Values estimated by a neural network for known or invented materials (not calculations).

We ran ML-r2SCAN+D3 on amorphous silicon-antimony-tellurium-selenium (12 at.% Si, 13 at.% Sb, 61 at.% Te and 14 at.% Se) (remark: a learned potential made the glass) and found that its estimated band gap Eg excluding band-tail states is 1.1 eV.

We ran ML-r2SCAN+rVV10 on the cubic Nb3Pt(111)/cubic SrTiO3(110) interface (remark: this method failed a lab check) and found that its interfacial work of separation is 2.4 J/m2.

We ran ML-r2SCAN+rVV10 on Cl6CsCu2Sb [R-3] (at 300 K) and found that its isotopically pure lattice thermal conductivity is 0.5 W/m-K.

When Bi(0001) deposited on HfGeO4(112) is calculated with ML-r2SCAN+rVV10 with HSE06 band edges, the Schottky barrier height for electrons is 2.9 eV.

We ran ML-r2SCAN+rVV10 with HSE06 band edges on a N_O center in Mg3OSe2 [Cc] (remark: further charges may be stable) and found that its transition level ε(0/-) measured from the VBM is 1.3 eV.

When the zinc-blende BeTe(100)/hexagonal Ru(10-10) interface, lattice match 3 is calculated with ML-r2SCAN+rVV10 (remark: this method failed a lab check), the interfacial work of separation is 2.7 J/m2.

When an Al_Sn center in Zn2SnO4 (zinc orthostannate) [P4122] is calculated with ML-r2SCAN with HSE06 band edges (remark: further charges may be stable), the transition level ε(0/-) measured from the VBM is 1.1 eV.

We ran ML-r2SCAN with HSE06's shift on amorphous Sb9Si7Te74P10 (remark: a learned potential made the glass; this method failed a lab check) and found that its estimated optical gap E_opt from Tauc extrapolation is 0.6 eV.